Estimates for ideal, clean interfaces

Rh(110)/MgAl₂O₄(110) interface / ML-predicted r²SCAN+rVV10 (remark: this method failed a lab check: work of separation) / interfacial work of separation: 1.4 J/m2
Ti₂GaC(0001)/hexagonal GaN(0001)B interface / ML-predicted r²SCAN+rVV10 (remark: this method failed a lab check: work of separation) / interfacial work of separation: 4.7 J/m2
Ta(111)/TlSbTe₂(011̄2) interface / ML-predicted r²SCAN+rVV10 (remark: this method failed a lab check: work of separation) / interfacial work of separation: 3.1 J/m2
MgSiN₂(010)/Bi₂Te₂Se(0001) interface / ML-predicted r²SCAN+rVV10 / interfacial work of separation: 0.4 J/m2
Im-3m W(111) on P42/mnm SnO2(100) / ML-predicted r²SCAN+rVV10 (remark: this method failed a lab check: work of separation) / interfacial work of separation: 3.1 J/m2
V₂MoO₈(010)/Bi₂GeO₅(100) interface / ML-predicted r²SCAN+rVV10 / interfacial work of separation: 0.7 J/m2
TlErS₂(0001)/ZrMo₂O₈(201̄) interface / ML-predicted r²SCAN+rVV10 / interfacial work of separation: 0.3 J/m2
CrB(010)/LiPd(101̄0) interface / ML-predicted r²SCAN+rVV10 / interfacial work of separation: 3.4 J/m2